Ca$_2$V$_2$O$_7$ in P$\bar{1}$, (1 0 1) facet, from the bulk band edges by ML-HSE => ionization potential (IP) 7.87 eV
Mg$_2$Sn$_3$O$_8$ in C2/m, (1 0 0) facet, from the bulk band edges by ML-r²SCAN => ionization potential (IP) 6.46 eV